monoclinic Cs9LiIn8Te2Pd (P2_1/c)
functional: ML-r2SCAN+rVV10
G-modulus: 6.3 GPa